Surrogate-model predictions

Compound, System, Method, Remark, Result
α-quartz SiO2, complex of Al substituting for Si and N substituting for O, ML-HSE06, shallow levels aren't counted, thermodynamic -1/-2 level above the valence band 5.37 eV
α-Al2O3, C_O-Sc_Al pair, surrogate HSE06, shallow levels aren't counted, +3/+2 level relative to the VBM 2.22 eV
m-HfO2, 1NN complex of the B-on-Hf substitution with a single O interstitial, ML-estimated HSE06, shallow levels aren't counted, ε(-1/-3) − E_V 2.66 eV
sinoite (Si2N2O), nearest-neighbor pair of K replacing a Si atom and substitutional Be on the Si sublattice, surrogate HSE06, shallow levels aren't counted, E(+1/0) − E_VBM 1.15 eV